Learned estimates of DFT results for real and hypothetical materials:

We ran ML-r2SCAN on Ta6O7 (Fm-3m) and found that its elastic modulus c11 is 522 GPa.